a-SiAlON (39.1 at.% Si, 1.6 at.% Al, 16.6 at.% O and 42.7 at.% N) by ML-r2SCAN (remark: a learned potential made the glass) => zero-frequency dielectric constant 7.5
amorphous aluminum zinc oxide (Zn/(Al+Zn) = 0.05) by ML-r2SCAN (remark: a learned potential made the glass) => zero-frequency dielectric constant 9
amorphous Ti53Si30Ta17 oxide by ML-r2SCAN (remark: a learned potential made the glass) => zero-frequency dielectric constant 14
amorphous boron silicon calcium oxide (Si/(B+Si+Ca) = 0.36, Ca/(B+Si+Ca) = 0.16) by ML-r2SCAN (remark: a learned potential made the glass) => zero-frequency dielectric constant 5.2
amorphous silicon boron magnesium oxide (B/(Si+B+Mg) = 0.28, Mg/(Si+B+Mg) = 0.07) by ML-r2SCAN (remark: a learned potential made the glass) => zero-frequency dielectric constant 4.0
amorphous Al59Ti25Hf16 oxide by ML-r2SCAN (remark: a learned potential made the glass) => zero-frequency dielectric constant 14
a-Si–Se–S (28 at.% Si, 34 at.% Se and 38 at.% S) by ML-r2SCAN (remark: a learned potential made the glass) => zero-frequency dielectric constant 5.1
amorphous B39Si34Au27 oxynitride with 32% N by ML-r2SCAN (remark: a learned potential made the glass) => zero-frequency dielectric constant 7.1